- Al3Sc (111)/PtCoO2 (11−20) (delafossite structure) interface: ML-r²SCAN+rVV10 (remark: this method failed a lab check) interface separation energy 3.41 J/m²